Estimated by a model fitted to DFT

{"formula": "fcc Pd(110) grown on orthorhombic Ca3GeO(121)", "xc": "ML-predicted r2SCAN+rVV10", "remark": "this method failed a lab check: work of separation", "W_sep [J m⁻²]": 2.9}
{"formula": "α-W(100) grown on cubic LiBr(100)", "xc": "ML-predicted r2SCAN+rVV10", "remark": "this method failed a lab check: work of separation", "W_sep [J m⁻²]": 0.58}
{"formula": "cubic Rb2PbCl6(110) grown on cubic AlAs(110)", "xc": "ML-predicted r2SCAN+rVV10", "W_sep [J m⁻²]": 1.11}
{"formula": "TaB(111) (CrB structure) covered by Rh(001)", "xc": "ML-predicted r2SCAN+rVV10", "remark": "this method has passed no lab check, and failed one on pairs that react", "W_sep [J m⁻²]": 5.81}
{"formula": "Fd-3m C(110) on R-3m KLaO2(10-14)", "xc": "ML-predicted r2SCAN+rVV10", "W_sep [J m⁻²]": 0.58}
{"formula": "P63/mmc V2AlC(0001) on Fm-3m Ac(100)", "xc": "ML-predicted r2SCAN+rVV10", "W_sep [J m⁻²]": 2.63}
{"formula": "orthorhombic Sr2Nb2O7(010) grown on cubic GaAs(100)", "xc": "ML-predicted r2SCAN+rVV10", "W_sep [J m⁻²]": 0.73}
{"formula": "L12 ScRh3(100) grown on tetragonal Mo2B(001)", "xc": "ML-predicted r2SCAN+rVV10", "W_sep [J m⁻²]": 6.02}
{"formula": "B2 TiRe(111) grown on cubic Si(100)", "xc": "ML-predicted r2SCAN+rVV10", "remark": "this method failed a lab check: work of separation", "W_sep [J m⁻²]": 5.26}
{"formula": "P63/mmc Ru(10-10) on R-3 ScCl3(0001)", "xc": "ML-predicted r2SCAN+rVV10", "remark": "this method failed a lab check: work of separation", "W_sep [J m⁻²]": 0.47}
{"formula": "tetragonal Mo3B2(110) grown on tetragonal CdZnTe2(100) [zincblende (110)]", "xc": "ML-predicted r2SCAN+rVV10", "remark": "this method failed a lab check: work of separation", "W_sep [J m⁻²]": 2.15}
{"formula": "tetragonal SrTiN2(001) grown on tetragonal NaMgAs(001)", "xc": "ML-predicted r2SCAN+rVV10", "W_sep [J m⁻²]": 0.59}